Properties predicted by machine learning (not simulated directly).

ML-r²SCAN+rVV10 run on amorphous Si38La26Ge19Co17 oxide (remark: a learned potential made the glass) finished: material density = 4.32 g/cm3
ML-r2SCAN meta-GGA run on Sr3Pb2Ti6SnO18 in P3m1 finished: r2SCAN high-frequency relative permittivity = 5.83
ML-r²SCAN+rVV10 with HSE06 band edges run on WO8P2 in C2/m, C_O defect (remark: further charges may be stable) finished: (1+/0) defect level above the top of the valence band = 2.48 eV
ML-r²SCAN+rVV10 run on LaScO3 (001) with a RuAl (110) overlayer (remark: this method failed a lab check) finished: reversible work per unit area to separate the interface into two free surfaces = 1.66 J m-2
ML-r²SCAN+rVV10 with HSE06 band edges run on P4/nmm HfSiS(001) on P63mc BeO(10-10) (remark: this method failed a lab check) finished: Schottky barrier to the conduction band = 5.58 eV
ML-r²SCAN+rVV10 run on I4/mmm Mn2Au (001) covered by Pm-3m YMg (100) (remark: this method failed a lab check) finished: work per unit area to separate the interface into two free surfaces = 3.27 J m-2
ML-HSE06 hybrid DFT run on VInO4 in P2/c, Si_V defect (remark: further charges may be stable) finished: (1+/0) defect level above the top of the valence band = 0.70 eV
ML-r2SCAN meta-GGA run on OsC4O4Cl2 in C2/c finished: G = 4.32 GPa
ML-r2SCAN meta-GGA run on Hf4BaO9 in Pmmn, Va_O^0 defect, oxygen chemical potential at its upper limit finished: E_form = 6.33 eV
ML-r²SCAN+U and HSE06 run on TiMgF6 in R-3 finished: electronic dielectric constant = 2.13
ML-r2SCAN meta-GGA run on Ta2SrBa3O9 in R-3m (remark: without LO-TO splitting) finished: highest Γ-point phonon frequency = 832 cm^-1
ML-r2SCAN meta-GGA run on Ag2CrCl8 in P-1, (10-1) surface finished: ionization potential (IP) = 7.31 eV
ML-r2SCAN meta-GGA run on Hf2VFe in P4/mmm finished: plasma frequency = 2.71 eV
ML-r²SCAN+rVV10 with HSE06 band edges run on Pt(001) on MgSiN2(100) (β-NaFeO2 structure) finished: Schottky barrier to the conduction band = 3.65 eV
ML-DFT (PBEsol) run on CsSiAsTe in C2/c finished: G = 6.5 GPa
ML-HSE06 with spin–orbit coupling run on AlP/AlAs0.5P0.5 on GaAs(001) (remark: this method failed a lab check) finished: conduction-band offset (AlAs0.5P0.5 minus AlP) = 0.20 eV